Output of a DFT surrogate for materials that may not exist:

* double perovskite Sr₂MnReO₆: ML-r²SCAN+U bulk modulus B 133 GPa
* NbMgGa2Al4 in P4/mmm: ML-DFT (r2SCAN) bulk modulus B 99 GPa
* Sc₆V₉Ni₃Sn₄ in Im-3m: ML-DFT-PBEsol bulk modulus B 123 GPa
* Zn₄In₈Fe₃Co₃ in P3m1: ML-DFT (r2SCAN) bulk modulus B 82 GPa